# Output of a DFT surrogate (not calculations)

With ML-r²SCAN+rVV10 shifted to the HSE06 gap, we obtain for Cs2Li2SnTe4 (Fmm2) a direct absorption at 589 nm of 0.1 per μm.

Calculations on ThSiF6 (P-1) with ML-DFT-r2SCAN yield an isochoric specific heat at 298 K of 0.453 J/(g K).